Crystal & Functional & Remark & n-type barrier height [eV] \\
\hline
Pb (111)/1L-Bi2Se3 & ML-r²SCAN+rVV10 with HSE06 band edges & this method failed a lab check & -0.84 \\